This document contains no calculations or measurements, only machine-learned estimates of what each named method would give. Some random noise has been added.

Entry for YPt2 on Si(001) with Cr at an interstitial site at the interface (remark: an idealized interface): ML-r2SCAN best-site segregation energy (interface minus semiconductor interior) = -1.39 eV.
With ML-r2SCAN, the segregation energy (best interface site versus semiconductor bulk, negative values favour pile-up) for the Sb-on-Ge substitution at the interface of ErAs on Ge(110) (remark: an idealized interface) is -1.2 eV.
In this work, the bulk-to-interface transfer energy (dopant energy at the best interface site minus that in the semiconductor) for the Sn-on-Si substitution at the buried interface of Bi-covered Si(111) (remark: an idealized interface) at the ML-r2SCAN level is about -0.3 eV.
We consider the Mn_i defect at the junction of HfGe and Si(111) (remark: an idealized interface), for which the ML-r2SCAN dopant segregation energy is -3.3 eV.
The predicted interface segregation energy (lowest-energy interface site minus semiconductor bulk site) for the N-on-Si substitution at the Si(001) face beneath a layer of amorphous ErLaO3 (remark: an idealized interface; a learned potential made the glass), using ML-r2SCAN, is -1.7 eV.
